monoclinic KCrUO6(TaO3) [P2_1/c]
functional: ML-r2SCAN shifted to the HSE06 gap
birefringence Δn at long wavelengths: 0.044